Estimates, from a fitted model

Columns: ML-estimated fundamental gap [eV]; ML-estimated linear thermal expansion coefficient [10⁻⁶/K]
Mg0.24Mn0.76SiN2 is 3.7 4.9
Cr0.16Ga0.84NiO2 is 2.2 9.6
Ag0.94Li0.06InO2 is 2.7 7.6
Ba4Ru3S10 is 0.48 14.5
Mn3O13Ta4 is 3.1 5.8
CrO6RbSe2 is 3.0 21.7
HgGa1.26In0.74Se4 is 1.8 9.1
CoBi4S8 is 0.71 13.9